Q: What does ML-PBEsol with spin–orbit coupling give for the Hf-Bi compound Hf₅Bi₄ (P2/c)?
A: The ρ(300 K) is 72 μΩ-cm.